# Predictions of a model fitted to DFT for known or invented materials (not simulated directly)

F6 Na3 Nb1 O1 in P212121, (011)-oriented surface; ML-r2SCAN+rVV10; VBM depth below vacuum: 7.29 eV
Mg1 S4 Sr1 in P21/c, (001)-oriented surface; ML-r²SCAN; VBM depth below vacuum: 5.25 eV
Bi3 S6 Sc1 in Pnnm, (010)-oriented surface; ML-r²SCAN; VBM depth below vacuum: 5.65 eV
Cs2PdO2 in Immm, (011) surface; ML-r²SCAN; VBM depth below vacuum: 1.45 eV
H8 N8 Th7 Zr1 in F-43m, (110)-oriented surface; ML-r²SCAN; VBM depth below vacuum: 3.81 eV
Mn1 S3 Zn2 in Cc, (101)-oriented surface; ML-r²SCAN; VBM depth below vacuum: 6.09 eV
Li1 N2 O6 Tl1 in C2/c, (11-2)-oriented surface; ML-r²SCAN; VBM depth below vacuum: 6.90 eV
CeThSb4O14 in Pnnm, (001) surface; ML-r2SCAN+rVV10; VBM depth below vacuum: 7.17 eV
Ba3 Cd2 Ge3 S12 Zn1 in P1, (12-1)-oriented surface; ML-r²SCAN; VBM depth below vacuum: 5.69 eV
Ga1 Mg2 N4 Sb1 in Pmn21, (110)-oriented surface; ML-r²SCAN; VBM depth below vacuum: 5.09 eV
Cd2 O7 V2 in Pnna, (001)-oriented surface; ML-r²SCAN; VBM depth below vacuum: 7.40 eV
Be2 H10 Mg1 Rb2 Si2 in C2/c, (010)-oriented surface; ML-r²SCAN; VBM depth below vacuum: 4.39 eV
Ge3SeSO in R3, (13-41) surface; ML-r2SCAN+rVV10; VBM depth below vacuum: 5.20 eV
O4 Pb1 Sr2 in I4/mmm, (001)-oriented surface; ML-r²SCAN; VBM depth below vacuum: 4.61 eV
Be2MgC6O6N6 in R-3, (0001) surface; ML-r²SCAN; VBM depth below vacuum: 7.29 eV
F5 Na1 Sn1 in C2/c, (100)-oriented surface; ML-r²SCAN; VBM depth below vacuum: 9.56 eV
Ba2CaBi2BAs3O15 in R3m, (0001) surface; ML-r²SCAN; VBM depth below vacuum: 5.11 eV
Hf1 O6 Zr2 in Pbca, (100)-oriented surface; ML-GGA-PBEsol; VBM depth below vacuum: 7.10 eV
Am1 N1 O3 Rb2 Ti1 in P21/m, (21-1)-oriented surface; ML-r2SCAN+rVV10; VBM depth below vacuum: 2.21 eV
NaCaP in P4/nmm, (113) surface; ML-r²SCAN; VBM depth below vacuum: 2.97 eV
InSi2N3 in Cmc21, (110) surface; ML-r2SCAN+rVV10; VBM depth below vacuum: 5.18 eV
CaHfTeO6 in P312, (0001) surface; ML-r²SCAN; VBM depth below vacuum: 5.82 eV
monoclinic KPb2Br5, (010)-oriented surface; ML-r2SCAN+rVV10; VBM depth below vacuum: 6.72 eV
Sr2Ni(LaO3)2 in C2/m, (11-2) surface; ML-r2SCAN+rVV10; VBM depth below vacuum: 3.72 eV